Machine-learning estimates, not calculations

Within ML-HSE06, Cr diffusing interstitially in tetragonal zirconium dioxide (q = +3) is found to have a migration barrier of 2.4 eV.